A fitted model's guesses for materials that may not exist (not simulated directly)

ML-hybrid DFT (HSE06) run on a-Si₂₄.₃Sc₈.₈La₂.₁O₆₄.₉ (remark: a learned potential made the glass) finished: estimated Eg including tail states = 5.70 eV
ML-r2SCAN+rVV10 with HSE06 band edges run on I4/mmm La2BiO2(103) on I4/mmm Bi2O2Se(103) (remark: this method failed a lab check) finished: Schottky barrier Φn = -0.58 eV
ML-DFT (r2SCAN) run on cubic YAl₇ (Fm3̄m) finished: bare plasma frequency ωpl = 7.21 eV
ML-r2SCAN+rVV10 run on amorphous B43C57 at 1.971 g/cm³ (remark: a learned potential made the glass) finished: tensile modulus = 210 GPa